Estimated by a model fitted to DFT

TaC (Fm-3m), Li migration by the vacancy mechanism, rock-salt, on C's site, paired with a vacancy of C by ML-estimated r2SCAN → migration energy 3.82 eV
hafnon, HfSiO4, S_O-Ti_Hf complex by surrogate HSE06 → energy released by the reaction S_O(+4) + Ti_Hf(0) → S_O–Ti_Hf(+4) 1.12 eV